Estimated by a model fitted to DFT

ML-predicted r2SCAN+rVV10 predicts that the P-3m1 Ti2O(10-10)/P42/mnm SnO2(101) interface (remark: this method failed a lab check: work of separation) has a work of separation of 6.51 J/m².

ML-predicted r2SCAN+rVV10 gives the Pmmn Cu3Al(001)/P4/mmm TiAl(101) interface a work of separation of 3.4 J/m².

ML-predicted r2SCAN+rVV10 predicts that the P6/mmm YSi2(11-20)/C2/c NdNbO4(010) interface (remark: this method failed a lab check: work of separation) has a work of separation of 0.92 J/m².

ML-predicted r2SCAN+rVV10 predicts that the Pm-3m LuPd(111)/Pm-3m FeNi3(111) interface has a work of separation of 3.33 J/m².